Surrogate-model predictions for possibly hypothetical materials (not calculations)

[ML-r2SCAN with HSE06's shift] glassy Sc₀.₇₉Zr₀.₁₁Ta₀.₁O₁.₆₅₅ (remark: a learned potential made the glass; this method failed a lab check): estimated optical band gap E_g from the Tauc plot = 5.15 eV
[ML-r2SCAN with HSE06's shift] amorphous Ta46Co37Te17 oxide (remark: a learned potential made the glass; this method failed a lab check): estimated optical band gap E_g from the Tauc plot = 4.21 eV
[ML-r2SCAN with HSE06's shift] amorphous Si74Sr14Co12 oxynitride with 54% N (remark: a learned potential made the glass; this method failed a lab check): estimated optical band gap E_g from the Tauc plot = 3.99 eV
[ML-r2SCAN with HSE06's shift] glassy Nb₀.₅₆Ti₀.₄₄O₂.₂₈ (remark: a learned potential made the glass; this method failed a lab check): estimated optical band gap E_g from the Tauc plot = 4.08 eV
[ML-r2SCAN with HSE06's shift] amorphous Si55Ta37Y8 oxide (remark: a learned potential made the glass; this method failed a lab check): estimated optical band gap E_g from the Tauc plot = 5.19 eV
[ML-r2SCAN with HSE06's shift] glassy Hf₀.₅₇Al₀.₂₇Sr₀.₁₆O₁.₇₀₅ (remark: a learned potential made the glass; this method failed a lab check): estimated optical band gap E_g from the Tauc plot = 5.64 eV
[ML-r2SCAN with HSE06's shift] glassy Y₀.₈₉Si₀.₁₁O₁.₅₅₅ (remark: a learned potential made the glass; this method failed a lab check): estimated optical band gap E_g from the Tauc plot = 5.38 eV
[ML-r2SCAN with HSE06's shift] amorphous Nb59Ta35W6 oxide (remark: a learned potential made the glass; this method failed a lab check): estimated optical band gap E_g from the Tauc plot = 4.17 eV